Machine-learning estimates, not calculations

Compound & Method & Work of separation W_sep [J m⁻²] \\
\hline
hexagonal Co (0001)/TiSi2 (001) (Cmcm) interface & ML-predicted r2SCAN+rVV10 & 3.99 \\
hexagonal PdTe (10-10)/cubic LaSe (100) interface & ML-predicted r2SCAN+rVV10 & 1.45 \\
R-3m TlSbTe2(0001) on I41/a BaAu2O4(110) & ML-predicted r2SCAN+rVV10 & 0.89 \\
α-MoB (001)/hexagonal Nb2AlC (0001) interface & ML-predicted r2SCAN+rVV10 & 5.68 \\
rhombohedral CdCl2 (0001)/monoclinic LuTaO4 (010) interface & ML-predicted r2SCAN+rVV10 & 0.27 \\
P2/c ScTaO4(110) on I-42d CuGaS2(110) & ML-predicted r2SCAN+rVV10 & 1.01 \\
cubic SrPd2 (111)/fcc Ac (100) interface & ML-predicted r2SCAN+rVV10 & 1.92 \\
tetragonal MoSi2 (101)/cubic Nb3Sn (110) interface & ML-predicted r2SCAN+rVV10 & 5.02 \\